Values estimated by a neural network for known or invented materials

| formula | method | remark | result |
|---|---|---|---|
| amorphous In0.6Si0.4O1.46N0.16/gallium nitride interface | ML-r2SCAN with hybrid band edges | a learned potential made the glass; this method failed a lab check | CBO (In0.6Si0.4O1.46N0.16 relative to GaN) -0.2 eV |
| amorphous Al0.7Si0.3O1.2N0.3/4H-SiC interface | ML-r2SCAN with hybrid band edges | a learned potential made the glass; this method failed a lab check | CBO (Al0.7Si0.3O1.2N0.3 relative to 4H-SiC) 1.2 eV |
| amorphous neodymium oxide/ML tungsten disulfide interface | ML-r2SCAN with hybrid band edges | a learned potential made the glass; this method failed a lab check; 4f levels left out | CBO (Nd2O3 relative to WS2) 3.1 eV |
| amorphous Al0.5Si0.5O1.5N0.17 on 4H-SiC | ML-r2SCAN with hybrid band edges | a learned potential made the glass; this method failed a lab check | CBO (Al0.5Si0.5O1.5N0.17 relative to 4H-SiC) 1.8 eV |
| amorphous Hf0.9Al0.1O1.19N0.51/gallium nitride interface | ML-r2SCAN with hybrid band edges | a learned potential made the glass; this method failed a lab check | CBO (Hf0.9Al0.1O1.19N0.51 relative to GaN) 1.2 eV |
| amorphous Si0.5Pr0.5O1.27N0.32/gallium nitride interface | ML-r2SCAN with hybrid band edges | a learned potential made the glass; this method failed a lab check; 4f levels left out | CBO (Si0.5Pr0.5O1.27N0.32 relative to GaN) 2.2 eV |
| amorphous Ta1O1.82N0.45 on GaN | ML-r2SCAN with hybrid band edges | a learned potential made the glass; this method failed a lab check | CBO (Ta1O1.82N0.45 relative to GaN) 0.8 eV |
| amorphous Be0.8Ti0.2O1.03N0.11/gallium nitride interface | ML-r2SCAN with hybrid band edges | a learned potential made the glass; this method failed a lab check | CBO (Be0.8Ti0.2O1.03N0.11 relative to GaN) 1.4 eV |
| amorphous Ti0.9B0.1O0.78N0.78 on 4H-SiC | ML-r2SCAN with hybrid band edges | a learned potential made the glass; this method failed a lab check | CBO (Ti0.9B0.1O0.78N0.78 relative to 4H-SiC) -0.8 eV |
| amorphous calcium oxide/germanium interface | ML-r2SCAN with hybrid band edges | a learned potential made the glass; this method failed a lab check | CBO (CaO relative to Ge) 2.0 eV |
| amorphous Nb0.8Hf0.2O2.4/AlGaAs2 interface | ML-r2SCAN with hybrid band edges | a learned potential made the glass; this method failed a lab check | CBO (Nb0.8Hf0.2O2.4 relative to AlGaAs2) -0.1 eV |
| amorphous Hf0.6Ti0.4O1.22N0.52/4H-SiC interface | ML-r2SCAN with hybrid band edges | a learned potential made the glass; this method failed a lab check | CBO (Hf0.6Ti0.4O1.22N0.52 relative to 4H-SiC) -0.5 eV |
| amorphous Al0.7Ta0.3O1.54N0.17/ML tungsten disulfide interface | ML-r2SCAN with hybrid band edges | a learned potential made the glass; this method failed a lab check | CBO (Al0.7Ta0.3O1.54N0.17 relative to WS2) 1.3 eV |
| amorphous La0.8Mg0.2O1.4/SiGe interface | ML-r2SCAN with hybrid band edges | a learned potential made the glass; this method failed a lab check | CBO (La0.8Mg0.2O1.4 relative to SiGe) 2.3 eV |
| amorphous ZnO0.73N0.18/ML molybdenum disulfide interface | ML-r2SCAN with hybrid band edges | a learned potential made the glass; this method failed a lab check | CBO (Zn1O0.73N0.18 relative to MoS2) 0.4 eV |
| amorphous Tm1O1.29N0.14 on Si | ML-r2SCAN with hybrid band edges | a learned potential made the glass; this method failed a lab check; 4f levels left out | CBO (Tm1O1.29N0.14 relative to Si) 1.5 eV |